Machine-learning estimates, not calculations

Crystal & Symmetry & Case & Theory & Result \\
\hline
ZrO2 & P21/c & mobile interstitial Lu in the +1 charge state, monoclinic & surrogate r2SCAN & migration barrier 2.25 eV \\
SiC & F-43m & Bi hopping via vacancies, 3C, on Si's site, paired with a vacancy of Si, charge -2 & surrogate r2SCAN & long-range migration barrier 3.69 eV \\
orthorhombic Si2N2O & - & Cl_N with a neighbouring V_N, q = +1 & surrogate r2SCAN & long-range migration barrier 4.72 eV \\
GaP & - & +3 state of Nb_int, zinc-blende & surrogate HSE06 & migration barrier 1.69 eV \\